Source of all values: a machine-learned model estimating the named method's output, not calculations or measurements. Some random noise has been added.

For the iridium(001)-on-ruthenium dioxide (110) (rutile type) interface carrying 8.9 atoms of C per square nanometre (remark: this method has passed no lab check, and failed one on pairs that react), we find the ML-r2SCAN+rVV10 relaxed separation work (lower of the values for leaving the impurity on the film or on the substrate) to be 2.7 J/m².
Using ML-hybrid DFT (HSE06), we find that the binding energy Eb (neutral defects, energy cost of separating the pair) for Sn on Ge's site next to interstitial Na in diamond-cubic Ge (Fd-3m) is about 0.2 eV.
For reference, the ML-hybrid DFT (HSE06) association energy (neutral defects, positive if bound) for a complex of As at the O position and Br at the O position in cubic scandium sesquioxide (Ia3̄) is about 3.12 eV.
ML-hybrid DFT (HSE06) predicts the pairing energy (neutral defects, positive = bound) for Bi on As's site next to Si on As's site in zinc-blende AlAs (F-43m) to be about 0.30 eV.
The segregation energy (minimum dopant energy over interface sites minus its energy within the semiconductor) that ML-DFT (r2SCAN) assigns to the Al_i defect located at the silicon(111)/Mo3Ge (A15) boundary (remark: an idealized interface) is -2.00 eV.
This section concerns the BBiV cluster in diamond cubic Si (Fd-3m), whose vacancy-dopant cluster binding energy (amount by which the neutral cluster lies below all its isolated neutral parts) in ML-hybrid DFT (HSE06) is 2.6 eV.
ML-hybrid DFT (HSE06) puts the binding energy E_b for neutral defects (positive means attraction) for Cl on Te's site next to Cl on Te's site in zinc-blende CdTe (F-43m) at about -0.02 eV.
ML-hybrid DFT (HSE06) predicts the pair binding energy for neutral defects (energy cost of separating the pair) for Re on Si's site next to interstitial vanadium in zinc-blende SiGe (F-43m, an ordered alloy) to be 2.6 eV.
When a defect pair of a tin vacancy and a substitutional gold impurity at the tin site in rutile tin dioxide (P4_2/mnm) is treated with ML-hybrid DFT (HSE06), the binding energy of the complex (neutral pair from neutral constituents, energy released on pairing) is 1.49 eV.
Applied to the ruthenium(0001)-on-BaO-terminated barium zirconate (001) (cubic perovskite type) interface carrying H at 13.3 atoms per nm² (remark: this method failed a lab check: a work of adhesion's change between two substrates), ML-r2SCAN+rVV10 gives the relaxed separation energy per unit area as 1.2 J/m².
Density functional theory with ML-hybrid DFT (HSE06) puts the binding energy (positive if they attract) (between neutral defects) for a Li substitutional complexed with a Nb substitutional in Ge at about 2.6 eV.
